Learned estimates of DFT results

We ran ML-HSE06 + SOC on the interface of GaN with In0.375Al0.5625Ga0.0625N on In0.1875Ga0.8125N(0001) (remark: this method failed a lab check) and found that its conduction band offset ΔEc (positive if lower in GaN) is -0.3 eV. We ran ML-HSE06 + SOC on the interface of HgMgSe (Hg fraction 0.375) with InP on InP(001) (remark: this method failed a lab check) and found that its conduction band offset ΔEc (positive if lower in Hg0.375Mg0.625Se) is 0.2 eV. When Zn0.75Cd0.25S0.5Te0.5/Al0.5Ga0.5As0.5625Sb0.4375 on InP(110) is calculated with ML-HSE06 + SOC (remark: this method failed a lab check), the conduction band offset ΔEc (positive if lower in Zn0.75Cd0.25S0.5Te0.5) is 0.3 eV. When ZnS0.25Te0.75/MgTe on ZnTe(001) is calculated with ML-HSE06 + SOC (remark: this method failed a lab check), the conduction band offset ΔEc (positive if lower in ZnS0.25Te0.75) is 0.7 eV. When the interface of InP with AlGaP (Al fraction 0.0625) on GaSb(001) is calculated with ML-HSE06 + SOC (remark: this method failed a lab check), the conduction band offset ΔEc (positive if lower in InP) is -0.1 eV. When Si0.71875Ge0.28125/Zn0.375Cd0.625S on Si0.375Ge0.625(001) is calculated with ML-HSE06 + SOC (remark: this method failed a lab check), the conduction band offset ΔEc (positive if lower in Si0.71875Ge0.28125) is 0.0 eV. When the interface of InGaAs (In fraction 0.25) with AlAs on In0.1875Al0.8125As0.8125Sb0.1875(001) is calculated with ML-HSE06 + SOC (remark: this method failed a lab check), the conduction band offset ΔEc (positive if lower in In0.25Ga0.75As) is 0.5 eV. We ran ML-HSE06 + SOC on the interface of SiGe (Ge fraction 0.59375) with Si0.4375Ge0.46875Sn0.09375 on Si(001) (remark: this method failed a lab check) and found that its conduction band offset ΔEc (positive if lower in Si0.40625Ge0.59375) is -0.1 eV. We ran ML-HSE06 + SOC on the interface of GaAsSb (Sb fraction 0.4375) with In0.8125Al0.0625Ga0.125As on InP(001) (remark: this method failed a lab check) and found that its conduction band offset ΔEc (positive if lower in GaAs0.5625Sb0.4375) is -0.5 eV. When the interface of Al0.375Ga0.625As0.875P0.125 with AlAs on Ge(110) is calculated with ML-HSE06 + SOC (remark: this method failed a lab check), the conduction band offset ΔEc (positive if lower in Al0.375Ga0.625As0.875P0.125) is -0.2 eV. We ran ML-HSE06 + SOC on the interface of In0.0625Ga0.9375As0.875Sb0.125 with Zn0.375Cd0.25Mg0.375Se on In0.5Al0.5As(001) (remark: this method failed a lab check) and found that its conduction band offset ΔEc (positive if lower in In0.0625Ga0.9375As0.875Sb0.125) is 0.4 eV. When the interface of InGaP (In fraction 0.5) with In0.125Al0.875P0.75Sb0.25 on InP(001) is calculated with ML-HSE06 + SOC (remark: this method failed a lab check), the conduction band offset ΔEc (positive if lower in In0.5Ga0.5P) is 0.0 eV.